Surrogate-model predictions

Within ML-estimated r2SCAN+rVV10, a hafnium dihydride (112) (I4/mmm)/silicon (110) (Fd-3m) stack (remark: this method failed a lab check: work of separation) is found to have a work of separation of 2.58 J/m².
I4/mmm In(110) on Fm-3m K2PtCl6(111) was studied in ML-estimated r2SCAN+rVV10 (remark: this method failed a lab check: work of separation), where its work of separation equals 0.38 J/m².
Within ML-estimated r2SCAN+rVV10, a diyttrium carbide (10-14) (R-3m)/LiGa (111) (Fd-3m) stack is found to have a work of separation of 1.42 J/m².
Within ML-estimated r2SCAN+rVV10, Cmcm TiSi2(010) on P6/mmm TiB2(10-12) is found to have a work of separation of 3.57 J/m².
Within ML-estimated r2SCAN+rVV10, a Ti5Al2C3 (0001) (R-3m)/Ba2NF (0001) (R-3m) stack (remark: this method failed a lab check: work of separation) is found to have a work of separation of 1.55 J/m².
Within ML-estimated r2SCAN+rVV10, a LuIr2 (111) (Fd-3m)/beryllium (10-11) (P6_3/mmc) stack is found to have a work of separation of 4.4 J/m².
Within ML-estimated r2SCAN+rVV10, a TaNi3 (010) (Pmmn)/copper aluminum ditelluride (110) (I-42d) stack (remark: this method failed a lab check: work of separation) is found to have a work of separation of 2.61 J/m².
a zinc oxide (10-10) (P6_3mc)/K3OI (100) (Pm-3m) stack was studied in ML-estimated r2SCAN+rVV10, where its work of separation equals 1.62 J/m².